MgScCrSnO6 in Pc
functional: ML-HSE06
electronic permittivity: 4.17